Rough figures, taken from calculations and perturbed at random.

Entry for C on O's site next to W on In's site in bixbyite In2O3 (Ia-3) (remark: the host may rearrange around C_O–W_In(+8); C_O–W_In(+8) may not be converged; C_O–W_In(+7) has rearranged away from the named sites; the host may rearrange around C_O–W_In(+7); C_O–W_In(+7) may not be converged; a level of C_O–W_In may be missing): approximate HSE06 E(7+/8+) - E$_{VBM}$ = about 0.32 eV.
Entry for Ti incorporated on the Si sublattice neighboring a Si vacancy defect in beta-Si$_{3}$N$_{4}$ (remark: the host may rearrange around Ti_Si–v_Si(-1); the host may rearrange around Ti_Si–v_Si(-2); Ti_Si–v_Si can rearrange into a lower defect): approximate r2SCAN E(2−/−) - E$_{VBM}$ = about 0.7 eV.
System: Be incorporated on the Ga sublattice neighboring Cl incorporated on the O sublattice in beta-Ga$_{2}$O$_{3}$; functional: approximate PBE0; E(+/2+) - E$_{VBM}$: 0.9 eV.
Within the approximate HSE06 approximation, the E(2−/−) - E$_{VBM}$ for C incorporated on the Si sublattice neighboring a Si vacancy defect in zinc-blende Si$_{0.5}$Ge$_{0.5}$ (ordered alloy) (remark: C_Si–v_Si(-2) can rearrange into a lower defect; C_Si–v_Si can rearrange into a lower defect) takes the value 0.50 eV.
The E(−/0) - E$_{VBM}$ for In on Si's site next to Sn on Si's site in diamond cubic Si (Fd-3m), according to approximate HSE06, is about 0.36 eV.
The short answer is that the approximate HSE06 E(2−/0) - E$_{VBM}$ for Si on Hf's site next to Sr on Hf's site in HfZrO4 (Pc, an ordered alloy) (remark: the host may rearrange around Si_Hf–Sr_Hf(0)) is 1.6 eV.
The approximate HSE06 result for the E(0/+) - E$_{VBM}$ of Fe on Ga's site next to In on Ga's site in beta-Ga2O3 (C2/m) is about 0.43 eV.
The E(−/0) - E$_{VBM}$ for C incorporated on the S sublattice neighboring W incorporated on the Mo sublattice in molybdenite (MoS$_{2}$) (P6$_{3}$/mmc, #194), according to approximate r2SCAN, is about 0.36 eV.
As for Al on Hf's site next to Sc on Hf's site in HfZrO4 (Pc, an ordered alloy) (remark: the host may rearrange around Al_Hf–Sc_Hf(+1); the host may rearrange around Al_Hf–Sc_Hf(0)), the E(0/+) - E$_{VBM}$ with approximate r2SCAN comes out at 0.11 eV.
In approximate HSE06, the E(2−/0) - E$_{VBM}$ associated with Mg incorporated on the Sc sublattice neighboring H in an interstitial position in cubic Sc$_{2}$O$_{3}$ (Ia-3, #206) is 4.1 eV.
The value we adopt for the approximate HSE06 E(0/2+) - E$_{VBM}$ of Te incorporated on the P sublattice neighboring a P vacancy defect in zinc-blende GaP (F-43m, #216) (remark: Te_P–v_P can rearrange into a lower defect) is about 0.48 eV.
Question: For Zn on In's site next to Zn on In's site in bixbyite In2O3 (Ia-3) (remark: the host may rearrange around Zn_In–Zn_In(+2); the host may rearrange around Zn_In–Zn_In(+1)), what is the E(+/2+) - E$_{VBM}$ in approximate HSE06? Answer: 0.22 eV.
The value we adopt for the approximate r2SCAN E(0/+) - E$_{VBM}$ of Al incorporated on the Hf sublattice neighboring Ti incorporated on the Hf sublattice in orthorhombic HfO$_{2}$ (Pca2$_{1}$, #29) (remark: the host may rearrange around Al_Hf–Ti_Hf(+1)) is about 0.17 eV.
For the E(4−/3−) - E$_{VBM}$ for W incorporated on the Hf sublattice neighboring a Hf vacancy defect in m-HfO$_{2}$ (remark: W_Hf–v_Hf(-4) may not be converged; W_Hf–v_Hf can rearrange into a lower defect), the approximate PBE0 value is about 5.06 eV.
For the E(−/0) - E$_{VBM}$ for Sc incorporated on the Al sublattice neighboring Sc incorporated on the Al sublattice in w-AlN, the approximate r2SCAN value is about 4.87 eV.
